# Approximate values from a learned model for real and hypothetical materials (not first-principles results)

Compound  Symmetry  Method  Unscreened plasma frequency [eV]
RhAg4Ni3In8  Imm2, No. 44  ML-r²SCAN  5.21
Pd8AgHf3  P-62m, No. 189  ML-r²SCAN  3.49